Formula  Symmetry  Theory  Spin splitting Δ_CB [meV]
triclinic Pb16H28N2SnO10S4  P-1  ML-r2SCAN + SOC  0.0
FrSr2InGeP6  P-1  ML-r2SCAN + SOC  0.0
Sr(PH6)Cl  R3m  ML-r2SCAN + SOC  0.1
monoclinic C2H6O6Se2Sr  Cc  ML-r2SCAN + SOC  3.3